Neural-network predictions for real and hypothetical materials

[ML-HSE06 with spin–orbit coupling] In0.25Al0.125Ga0.625As–Al0.3125Ga0.6875As0.875P0.125 heterointerface, pseudomorphic on GaAs(001) (remark: this method failed a lab check): ΔE_v (first layer relative to the second layer) = 0.25 eV
[ML-HSE06 with spin–orbit coupling] In0.6875Ga0.3125As–In0.125Al0.6875Ga0.1875P heterointerface, pseudomorphic on GaAs(001) (remark: this method failed a lab check): ΔE_v (first layer relative to the second layer) = 0.97 eV
[ML-HSE06 with spin–orbit coupling] In0.3125Ga0.6875As0.5625Sb0.4375/InAs0.1875P0.8125 on InP(110) (remark: this method failed a lab check): ΔE_v (first layer relative to the second layer) = 0.78 eV
[ML-HSE06 with spin–orbit coupling] AlAs0.875Sb0.125–Pd heterointerface, pseudomorphic on Si0.25Ge0.75(001) (remark: this method failed a lab check): ΔE_v (first layer relative to the second layer) = 0.21 eV
[ML-HSE06 with spin–orbit coupling] In0.4375Ga0.5625P0.4375Sb0.5625/Cd0.3125Mg0.6875Se on InP(001) (remark: this method failed a lab check): ΔE_v (first layer relative to the second layer) = 1.83 eV
[ML-HSE06 with spin–orbit coupling] CdSe–In0.75Al0.25As0.4375P0.5625 heterointerface, pseudomorphic on In0.25Al0.75Sb(001) (remark: this method failed a lab check): ΔE_v (first layer relative to the second layer) = -0.61 eV
[ML-HSE06 with spin–orbit coupling] AlAs0.375Sb0.625–In0.5Ga0.5Sb heterointerface, pseudomorphic on In0.5Al0.5As0.25Sb0.75(001) (remark: this method failed a lab check): ΔE_v (first layer relative to the second layer) = -0.52 eV
[ML-HSE06 with spin–orbit coupling] Si0.125Ge0.875–Si0.6875Ge0.3125 heterointerface, pseudomorphic on Si(001) (remark: this method failed a lab check): ΔE_v (first layer relative to the second layer) = 0.59 eV
[ML-HSE06 with spin–orbit coupling] Al0.125Ga0.875As–Zn0.375Cd0.625S heterointerface, pseudomorphic on In0.3Ga0.7As(001) (remark: this method failed a lab check): ΔE_v (first layer relative to the second layer) = 1.39 eV
[ML-HSE06 with spin–orbit coupling] Al0.875Ga0.125As–In0.125Al0.875As0.125P0.875 heterointerface, pseudomorphic on GaAs(110) (remark: this method failed a lab check): ΔE_v (first layer relative to the second layer) = 0.33 eV
[ML-HSE06 with spin–orbit coupling] Zn0.25Cd0.75S0.8125Se0.1875–In0.1875Ga0.8125Sb heterointerface, pseudomorphic on In0.875Al0.125As(001) (remark: this method failed a lab check): ΔE_v (first layer relative to the second layer) = -1.81 eV
[ML-HSE06 with spin–orbit coupling] Hg0.6875Zn0.1875Cd0.125Te/Cd0.8125Mg0.1875Te on Cd0.1875Mg0.8125Te(001) (remark: this method failed a lab check): ΔE_v (first layer relative to the second layer) = 0.45 eV
[ML-HSE06 with spin–orbit coupling] In0.5Al0.3125Ga0.1875As–In0.8125Al0.1875P heterointerface, pseudomorphic on InP(001) (remark: this method failed a lab check): ΔE_v (first layer relative to the second layer) = 0.32 eV
[ML-HSE06 with spin–orbit coupling] Al0.6875Ga0.3125As–Si0.75Ge0.25 heterointerface, pseudomorphic on GaAs0.5625Sb0.4375(110) (remark: this method failed a lab check): ΔE_v (first layer relative to the second layer) = -0.46 eV
[ML-HSE06 with spin–orbit coupling] Si0.65625Ge0.34375–In0.5Ga0.5As0.125P0.875 heterointerface, pseudomorphic on GaAs0.25P0.75(110) (remark: this method failed a lab check): ΔE_v (first layer relative to the second layer) = 0.23 eV
[ML-HSE06 with spin–orbit coupling] InAs0.375P0.625/AlSb on GaSb(001) (remark: this method failed a lab check): ΔE_v (first layer relative to the second layer) = -0.34 eV
[ML-HSE06 with spin–orbit coupling] Al0.9375Ga0.0625As–ZnSe0.4375Te0.5625 heterointerface, pseudomorphic on GaAs(110) (remark: this method failed a lab check): ΔE_v (first layer relative to the second layer) = -0.34 eV
[ML-HSE06 with spin–orbit coupling] AlSb/InSb0.5P0.5 on GaAs0.1875Sb0.8125(001) (remark: this method failed a lab check): ΔE_v (first layer relative to the second layer) = -0.02 eV
[ML-HSE06 with spin–orbit coupling] GaAs–In0.0625Al0.875Ga0.0625P heterointerface, pseudomorphic on GaAs(001) (remark: this method failed a lab check): ΔE_v (first layer relative to the second layer) = 0.85 eV
[ML-HSE06 with spin–orbit coupling] GaN–In0.125Al0.625Ga0.25N heterointerface, pseudomorphic on Al0.5625Ga0.4375N(10−10) (remark: this method failed a lab check): ΔE_v (first layer relative to the second layer) = 0.32 eV
[ML-HSE06 with spin–orbit coupling] In0.75Ga0.25Sb/In0.5625Ga0.4375Sb on In0.5Al0.5As(110) (remark: this method failed a lab check): ΔE_v (first layer relative to the second layer) = 0.07 eV
[ML-HSE06 with spin–orbit coupling] In0.875Ga0.125As–In0.75Al0.25Sb heterointerface, pseudomorphic on InP(001) (remark: this method failed a lab check): ΔE_v (first layer relative to the second layer) = -0.88 eV
[ML-HSE06 with spin–orbit coupling] Al0.6875Ga0.3125As–InP heterointerface, pseudomorphic on GaAs(001) (remark: this method failed a lab check): ΔE_v (first layer relative to the second layer) = -0.07 eV
[ML-HSE06 with spin–orbit coupling] Zn0.1875Cd0.8125Se–In0.75Al0.25P heterointerface, pseudomorphic on CdTe(110) (remark: this method failed a lab check): ΔE_v (first layer relative to the second layer) = -0.47 eV